Approximate values: calculated results with some random noise added.

The ΔE for solute transfer (bulk GaAs → bulk Al0.25Ga0.75As) for S in place of As at the interface of Al0.25Ga0.75As on GaAs(001) (1.56×10¹⁴ per cm²), according to approximate DFT (r2SCAN), is 0.0 eV.
For a substitutional Pb impurity (Ge or Si site) at the Si0.5Ge0.5-on-Si(111) interface (sheet concentration of 1.95×10¹⁴ atoms/cm²) (remark: the alloy is an ordered stand-in), the solute partitioning energy from silicon into Si0.5Ge0.5 expected from approximate hybrid DFT (HSE06) is about 0.2 eV.
With exchange and correlation described by approximate hybrid DFT (HSE06), the ΔE for solute transfer (bulk GaAs → bulk Al0.5Ga0.5As) for Si substituting for Al or Ga at the Al0.5Ga0.5As/GaAs(001) interface (sheet concentration of 1.56×10¹⁴ atoms/cm²) is -0.03 eV.
[approximate DFT (r2SCAN)] The ΔE for solute transfer (bulk GaN → bulk Al0.25Ga0.75N) for Sc substituting for Al or Ga at the Al0.25Ga0.75N/GaN(0001) interface (sheet concentration of 2.85×10¹⁴ atoms/cm²) is 0.1 eV.
For the Cu interstitial at the interface between GaP and the Si(001) substrate (sheet concentration of 1.69×10¹⁴ atoms/cm²), the solute partitioning energy from silicon into GaP at the approximate hybrid DFT (HSE06) level of theory is about 0.75 eV.
The short answer is that the approximate DFT (r2SCAN) solute partitioning energy from germanium into GaAs for Cu as an interstitial at the interface of GaAs on Ge(001) (1.55×10¹⁴ per cm²) (remark: another sort of site lies lower) is 0.16 eV.
Entry for Br in an interfacial interstitial site of the Ge-on-Si(110) heterostructure (sheet concentration of 1.59×10¹⁴ atoms/cm²) (remark: another sort of site lies lower): approximate hybrid DFT (HSE06) partitioning energy (bulk Ge minus bulk Si) = about -0.33 eV.
Q: What is the approximate DFT (r2SCAN) ΔE for solute transfer (bulk GaAs → bulk Al0.5Ga0.5As) for Zn substituting for Al or Ga at the Al0.5Ga0.5As/GaAs(001) interface (sheet concentration of 1.56×10¹⁴ atoms/cm²)? A: about 0.09 eV.
Our approximate hybrid DFT (HSE06) estimate of the ΔE for solute transfer (bulk GaAs → bulk AlAs) for In substituting for Al or Ga at the AlAs/GaAs(001) interface (sheet concentration of 1.56×10¹⁴ atoms/cm²) is 0.01 eV.
Modelling Tl in place of Ge or Si at the interface of Ge on Si(110) (1.59×10¹⁴ per cm²) with approximate DFT (r2SCAN), one finds that the partitioning energy (bulk Ge minus bulk Si) is about -0.48 eV.
Result for Cl as an interstitial at the interface of AlN on GaN(0001) (2.85×10¹⁴ per cm²), approximate DFT (r2SCAN) level, ΔE for solute transfer (bulk GaN → bulk AlN): 0.4 eV.
With approximate hybrid DFT (HSE06), the partitioning energy (bulk Si minus bulk Si0.75Ge0.25) for Sb_Ge or Sb_Si at the interface between Si and the Si0.75Ge0.25(001) substrate (sheet concentration of 1.66×10¹⁴ atoms/cm²) (remark: the alloy is an ordered stand-in) is -0.03 eV.
Turning to N substituting for As or P at the In0.5Ga0.5As/InP(001) interface (sheet concentration of 1.43×10¹⁴ atoms/cm²), the approximate hybrid DFT (HSE06) ΔE for solute transfer (bulk InP → bulk In0.5Ga0.5As) amounts to 0.0 eV.
Our approximate DFT (r2SCAN) estimate of the ΔE for solute transfer (bulk GaN → bulk AlN) for Sc substituting for Al or Ga at the AlN/GaN(0001) interface (sheet concentration of 2.85×10¹⁴ atoms/cm²) is about -0.05 eV.
The entry for Mg in place of Al or Ga at the interface of Al0.25Ga0.75N on GaN(0001) (2.85×10¹⁴ per cm²) records the approximate hybrid DFT (HSE06) ΔE for solute transfer (bulk GaN → bulk Al0.25Ga0.75N) as 0.07 eV.
The approximate hybrid DFT (HSE06) number for the partitioning energy (bulk Si minus bulk Si0.75Ge0.25) of Zn_Ge or Zn_Si at the interface between Si and the Si0.75Ge0.25(001) substrate (sheet concentration of 1.66×10¹⁴ atoms/cm²) (remark: the alloy is an ordered stand-in) is about 0.33 eV.
